Machine-learning estimates, not calculations

Compound & Theory & Work of separation [J m⁻²] \\
\hline
rhombohedral NaHoS$_2$(0001)/hexagonal SrIn$_2$P$_2$(0001) interface & ML-estimated r2SCAN+rVV10 & 0.9 \\